Machine-learning estimates for possibly hypothetical materials (not calculations):

CoRh3Ga4 [P4/mmm] by ML-r2SCAN meta-GGA => interband ε2 (1.25 eV) 21
Sr2Al4ZnGe3 [P-4m2] by ML-r2SCAN meta-GGA => interband ε2 (1.25 eV) 23
Ba2Pt2Cu [Immm] by ML-r2SCAN meta-GGA => interband ε2 (1.25 eV) 16
YPt7Te2P2 [I4/mmm] by ML-r2SCAN meta-GGA => interband ε2 (1.25 eV) 32
Cr4Sb3TeHC3Cl2 [R3m] by ML-r2SCAN+rVV10 => interband ε2 (1.25 eV) 12
C15 PuRh2 by ML-r2SCAN meta-GGA => interband ε2 (1.25 eV) 52
Ta2CuSe4S2 [C2/m] by ML-r2SCAN+rVV10 => interband ε2 (1.25 eV) 6
TeMg4Au2 [P4_2/mnm] by ML-r2SCAN meta-GGA => interband ε2 (1.25 eV) 31